# Neural-network predictions for known or invented materials

| formula | functional | remark | result |
|---|---|---|---|
| glassy Si0.9Sr0.1O0.95N0.63 | ML-DFT (r2SCAN) | a learned potential made the glass | formation energy per atom -2.12 eV/atom |
| bilayer AlS2 | ML-r2SCAN+rVV10 | this method failed a lab check | work of separation 0.283 J m⁻² |